# Machine-learning estimates for real and hypothetical materials

[ML-DFT (r2SCAN)] beta-calcium metal, Co in dilute solid solution: enthalpy of dissolution of the solute from its elemental form = 1.10 eV
[ML-DFT (r2SCAN)] Y10Ti15Sn2Pd4Pt3 in I4/mcm: plasma energy = 1.49 eV
[ML-HSE06 + SOC] Ga0.625In0.375As/In0.5Al0.5As0.5P0.5 heterojunction on a (001) Al0.8125Ga0.1875P substrate (remark: this method failed a lab check): CBM of In0.5Al0.5As0.5P0.5 relative to In0.375Ga0.625As = 0.12 eV
[an ML model of a dielectric-dependent hybrid + SOC] BaTi0.25Zr0.75O3/SrHfO3 heterojunction on a (001) BiGa0.75In0.25O3 substrate (remark: this method failed a lab check): CBM of SrHfO3 relative to BaZr0.75Ti0.25O3 = 1.78 eV